## I4/mmm NbPd3(001) on Fm-3m LaBi(100)
ML-r2SCAN+rVV10 results
remark: this method failed a lab check
work of separation: 2.37 J/m²